Rough figures, taken from calculations and perturbed at random

Task: estimate the approximate HSE06 result for the In_Hf-V_O pair in baddeleyite-type HfO2.
Answer: complex binding energy with E_F at mid-gap 0.68 eV